Properties predicted by machine learning for materials that may not exist:

1. barium titanate/LaAl0.75Y0.25O3 interface, pseudomorphic on SrTiO3(001): an ML model of a dielectric-dependent hybrid with spin–orbit coupling (remark: this method failed a lab check) conduction band step from the first layer to the second layer 2.81 eV
2. Na0.5Ag0.5TaO3/Sr0.5Pb0.5Sn0.75Ge0.25O3 interface, pseudomorphic on PrScO3(001): an ML model of a dielectric-dependent hybrid with spin–orbit coupling (remark: this method failed a lab check) conduction band step from the first layer to the second layer -0.45 eV